Output of a DFT surrogate for real and hypothetical materials.

formula; symmetry; case; functional; remark; result
Ge–Si–Te glass (24 at.% Ge, 20 at.% Si and 56 at.% Te); -; -; ML-r2SCAN+rVV10; a learned potential made the glass; material density 4.81 g/cm³
(110)-oriented orthorhombic Mo5Zn16Ca6N5 surface; Pmmm, no. 47; -; ML-r2SCAN; -; γ_surf 1.22 J m-2
monoclinic GaVO4 (gallium vanadate); P2/c, no. 13; Br substituting for O; ML-HSE06; further charges may be stable; ε(+/0) − E_v 2.21 eV
(101)-oriented monoclinic Bi5Ag5Sr4Ba6 surface; C2, no. 5; -; ML-r2SCAN; -; *H2O adsorption energy ΔE from r2SCAN -0.91 eV